Estimates for ideal, clean interfaces

With ML-predicted r2SCAN+rVV10, we obtain for orthorhombic Nb2C(100)/tetragonal TaAs(103) an interfacial work of separation of 2.89 J m-2. Calculations on tetragonal NbAs(001)/wurtzite CuI(10-10) with ML-predicted r2SCAN+rVV10 (remark: this method failed a lab check: work of separation) yield an interfacial work of separation of 2.04 J m-2.